rhombohedral Na2Al2TlInF12 (space group R3m, rhombohedral); ML-r2SCAN and HSE06; high-frequency dielectric constant: 2.18
CaMg3O4 (space group Imm2); ML-hybrid DFT (HSE06); high-frequency dielectric constant: 2.90
monoclinic LiTlSiS3 (space group C2/c, monoclinic); ML-DFT (r2SCAN); electronic dielectric permittivity εel (r2SCAN meta-GGA): 5.26
rhombohedral TlHg3TiTa3O14 (space group R-3m, rhombohedral); ML-r2SCAN and r2SCAN+rVV10; high-frequency dielectric constant: 6.55
Sr2NiWO6 (space group Fm-3m); ML-HSE06, on the structure from r2SCAN+U; high-frequency dielectric constant: 4.28
triclinic Li2C2O4·10H2O (space group P-1, triclinic); ML-DFT (r2SCAN); electronic dielectric permittivity εel (r2SCAN meta-GGA): 2.20
triclinic C13H14O4 (space group P-1, triclinic); ML-hybrid DFT (HSE06); high-frequency dielectric constant: 2.76
cubic dipotassium hexaiodoplatinate (space group Fm-3m, cubic); ML-hybrid DFT (HSE06); high-frequency dielectric constant: 5.15
orthorhombic LaHgGaTe4 (space group Ama2, orthorhombic); ML-DFT (r2SCAN); electronic dielectric permittivity εel (r2SCAN meta-GGA): 9.8
orthorhombic Ba3SnS4 (space group Cmcm, orthorhombic); ML-DFT (r2SCAN); electronic dielectric permittivity εel (r2SCAN meta-GGA): 5.64
triclinic Sr3VFeMoO9 (space group P-1, triclinic); ML-hybrid DFT (HSE06); high-frequency dielectric constant: 6.31
trigonal K2InGdO4 (space group P-3m1, trigonal); ML-hybrid DFT (HSE06); high-frequency dielectric constant: 3.46
monoclinic ZrO2(SeO3) (space group Cc, monoclinic); ML-hybrid DFT (HSE06); high-frequency dielectric constant: 3.11
Gd3W2Ta3N12 (space group Ia-3d); ML-PBEsol+U, on the structure from r2SCAN; high-frequency dielectric constant: 11.3
Be6B3P3SeS2O3 (space group P21/m); ML-DFT (r2SCAN); electronic dielectric permittivity εel (r2SCAN meta-GGA): 5.57
ZnCu4NiTe2O12 (space group I212121); ML-HSE06, on the structure from r2SCAN+U; optical dielectric constant ε∞ calculated with HSE06: 4.45
Cs2NiTe2S (space group P-1); ML-DFT (r2SCAN); electronic dielectric permittivity εel (r2SCAN meta-GGA): 7.13
trigonal MgZn4Se5 (space group P3m1, trigonal); ML-DFT (r2SCAN); electronic dielectric permittivity εel (r2SCAN meta-GGA): 5.79
tetragonal MgZnO2 (space group P4/mmm, tetragonal); ML-DFT (r2SCAN); electronic dielectric permittivity εel (r2SCAN meta-GGA): 3.85
orthorhombic TlAlO3 (space group Pnma, orthorhombic); ML-DFT (r2SCAN); electronic dielectric permittivity εel (r2SCAN meta-GGA): 5.37
orthorhombic Nb2Pt3Se8 (space group Pbam, orthorhombic); ML-DFT (r2SCAN); high-frequency dielectric constant: 13.1
monoclinic Cd2Zn2SSe3 (space group C2, monoclinic); ML-DFT (r2SCAN); electronic dielectric permittivity εel (r2SCAN meta-GGA): 6.26
Rb3PuF6 (space group P21/c); ML-hybrid DFT (HSE06); high-frequency dielectric constant: 2.01
monoclinic Cs3VGa3Br15 (space group P21/c, monoclinic); ML-hybrid DFT (HSE06); high-frequency dielectric constant: 3.11
cubic dihydrogen monoxide (space group Fm-3m, cubic); ML-DFT (r2SCAN); electronic dielectric permittivity εel (r2SCAN meta-GGA): 2.10
trigonal NaLiZnTe2 (space group P3m1, trigonal); ML-DFT (r2SCAN); high-frequency dielectric constant: 6.25
triclinic RhRb3S6 (space group P-1, triclinic); ML-hybrid DFT (HSE06); high-frequency dielectric constant: 4.23
tetragonal Tl2SBr4 (space group I4/mmm, tetragonal); ML-HSEsol; high-frequency dielectric constant: 4.43
triclinic NaEuTe3As8O28 (space group P-1, triclinic); ML-DFT (r2SCAN); high-frequency dielectric constant: 3.72
monoclinic K3ErGa3Cl15 (space group C2, monoclinic); ML-hybrid DFT (HSE06); high-frequency dielectric constant: 2.56
monoclinic NaMgIn3P4 (space group C2, monoclinic); ML-DFT (r2SCAN); electronic dielectric permittivity εel (r2SCAN meta-GGA): 8.4
tetragonal gallium orthotantalate (space group I41md, tetragonal); ML-DFT (r2SCAN); electronic dielectric permittivity εel (r2SCAN meta-GGA): 4.69